Machine-learning estimates, not calculations

- GaAs, selenium–tungsten defect pair (Se_As–W_Ga): surrogate HSE06 hybrid DFT (remark: shallow levels aren't counted) transition level above valence band (+2/+1) 0.6 eV
- GaN, carbon–manganese defect pair (C_N–Mn_i): estimated HSE06 hybrid DFT binding energy (positive if they attract) (C_N(-1) + Mn_i(+1) → C_N–Mn_i(0)) 1.15 eV
- β-Ga2O3 (space group C2/m), vacancy of Ga next to a vacancy of Ga: ML-estimated HSE06 hybrid DFT (remark: shallow levels aren't counted) transition level above valence band (-3/-4) 2.5 eV
- baddeleyite (ZrO2), chlorine–niobium defect pair (Cl_O–Nb_Zr): surrogate HSE06 hybrid DFT (remark: shallow levels aren't counted) transition level above valence band (0/-1) 4.93 eV